At the ML-r2SCAN+rVV10 with HSE06 band edges level, P-31m PbSb2O6(11-20) on Fm-3m GeTe(110) shows a valence offset (film less substrate) of -2.76 eV. At the ML-r2SCAN+rVV10 with HSE06 band edges level, In2O3(100) (Ia-3) on top of WSe2(0001) (P63/mmc), fit 2 shows a valence offset (film less substrate) of -1.98 eV. At the ML-r2SCAN+rVV10 with HSE06 band edges level, BaSe(100) (Fm-3m) on top of MoTe2(0001) (P63/mmc), fit 2 shows a valence offset (film less substrate) of 0.02 eV. At the ML-r2SCAN+rVV10 with HSE06 band edges level, InTaO4(010) (P2/c) on top of SiC(110) (F-43m) shows a valence offset (film less substrate) of -2.50 eV. At the ML-r2SCAN+rVV10 with HSE06 band edges level, Fm-3m MnS(100) on P21/c LaTaO4(100) shows a valence offset (film less substrate) of 3.06 eV. At the ML-r2SCAN+rVV10 with HSE06 band edges level, PbSe(100) (Fm-3m) on top of BaSnO3(110) (Pm-3m), fit 2 shows a valence offset (film less substrate) of 2.90 eV. At the ML-r2SCAN+rVV10 with HSE06 band edges level, CuI(10-10) (P63mc) on top of CdAs2O6(10-10) (P-31m), fit 3 shows a valence offset (film less substrate) of 3.93 eV. According to ML-r2SCAN+rVV10 with HSE06 band edges, KBr(100) (Fm-3m) on top of MgRh2O4(110) (Fd-3m) has a valence offset (film less substrate) of -1.82 eV. According to ML-r2SCAN+rVV10 with HSE06 band edges, Au2O3(010) (Fdd2) on top of BaS(100) (Fm-3m) has a valence offset (film less substrate) of -0.26 eV. According to ML-r2SCAN+rVV10 with HSE06 band edges, As2Se3(010) (P21/c) on top of Y2O3(110) (Ia-3) has a valence offset (film less substrate) of 1.42 eV. According to ML-r2SCAN+rVV10 with HSE06 band edges, R-3m Sb2Te3(0001) on P3221 SiO2(01-11) has a valence offset (film less substrate) of 4.14 eV. According to ML-r2SCAN+rVV10 with HSE06 band edges, Fm-3m GeTe(111) on F-43m ScPdSb(100), fit 3 has a valence offset (film less substrate) of -0.23 eV.